Surrogate-model predictions

{"compound": "diamond-cubic Ge", "system": "interstitial Ru diffusion, +2 charge state", "method": "ML-r²SCAN", "migration barrier [eV]": 0.91}